Every entry in this file is a machine-learned estimate of what the listed functional would return, not a calculated or measured result. Some random noise has been added.

Note on the H_P–Sc_i complex in zinc-blende InP: E_bind (neutral pair from neutral constituents, positive means attraction) with ML-estimated HSE06 hybrid DFT is 1.6 eV.
Method: ML-estimated HSE06 hybrid DFT; property: interstitial trapping energy (energy before capture minus energy after, neutral charge states throughout); structure: the Li_i defect bound to the InV cluster in elemental silicon-I; value: about 1.4 eV.
Within the ML-estimated HSE06 hybrid DFT approximation, the binding energy of the complex for neutral pair from neutral constituents (energy released on pairing) for the complex formed by sodium incorporated on the silicon sublattice and a vacant silicon site in zinc-blende SiGe (atomically ordered alloy) takes the value 2.2 eV.
The ML-estimated HSE06 hybrid DFT functional places the total binding energy for the dopant-decorated vacancy AsZn3V in Si (remark: all defects neutral) at 7.2 eV.
The table lists the ML-estimated r2SCAN meta-GGA bulk-to-interface segregation energy for interstitial Ag at the interface of Si(001) with an overlayer of a-SiO1.22N0.52 (remark: an idealized interface; a learned potential made the glass) as -1.7 eV.
The value we adopt for the ML-estimated HSE06 hybrid DFT binding energy (positive if they attract) (between neutral defects) of the (F_{Si} + Hf_{i}) complex in zinc-blende GeSi (long-range-ordered alloy) is about 2.85 eV.
Entry for an interstitial Ti atom at the junction of YCu2 and Ge(001) (remark: an idealized interface): ML-estimated r2SCAN meta-GGA segregation energy per atom (most stable interface position minus a position inside the semiconductor) = -2.6 eV.
If you need the cumulative binding energy for the Al2ZnV complex in diamond cubic Si (Fd-3m) (remark: all defects neutral), ML-estimated HSE06 hybrid DFT gives about 4.49 eV.
Method: ML-estimated HSE06 hybrid DFT; property: Eb (positive = bound) for neutral defects; structure: the S_O-V_N associate in sinoite (disilicon dinitride oxide); value: 1.8 eV.
The ML-estimated HSE06 hybrid DFT result for the total association energy (energy released when the vacancy and all dopants come together, all species neutral) of the SbC2V complex in diamond-cubic Ge (Fd-3m) is 2.29 eV.
Note that the ML-estimated HSE06 hybrid DFT association energy (positive means attraction) for neutral defects for a pair made of a F-for-O substitution and a Cl-for-O substitution in sinoite (disilicon dinitride oxide) is about 0.94 eV.
The value we adopt for the ML-estimated HSE06 hybrid DFT pairing energy for neutral pair from neutral constituents (positive means attraction) of the S–Cl complex (Sᵢ–Cl_As) in cubic BAs (F-43m, No. 216) is about 3.3 eV.
The ML-estimated r2SCAN+rVV10 impurity-modified work of separation for NiAl(110) on WB(110) (α-MoB structure) with Cl at 10.7 atoms per nm² trapped beneath the film (remark: this method has passed no lab check, and failed one on pairs that react) is 0.81 J/m^2.
When a Na_i-In_Ge pair in zinc-blende Si0.5Ge0.5 (chemically ordered alloy) is treated with ML-estimated HSE06 hybrid DFT, the complex binding energy (neutral pair from neutral constituents, positive = bound) is about 1.7 eV.
With ML-estimated r2SCAN meta-GGA, the work of separation after relaxation for an overlayer of Sn(100) on Mo5Si3(101) (W5Si3 structure) with 10.6 B atoms per square nanometre at the buried interface (remark: not checked against measurements) is about 1.0 J/m^2.
For the Mo_i defect held at the dopant-decorated vacancy Se2V in diamond cubic Si (remark: all defects neutral), the ML-estimated HSE06 hybrid DFT binding energy of the added interstitial is 2.14 eV.
If ML-estimated HSE06 hybrid DFT is used for the defect in α-germanium made by adding interstitial Ni to a dopant-vacancy complex of composition Se2V, the resulting interstitial trapping energy (energy before capture minus energy after, neutral charge states throughout) is about 2.1 eV.
We consider C on the Si sublattice at an interface site in the WGe2/Si(110) stack (remark: an idealized interface), for which the ML-estimated r2SCAN meta-GGA segregation energy (minimum dopant energy over interface sites minus its energy within the semiconductor) is about -0.6 eV.
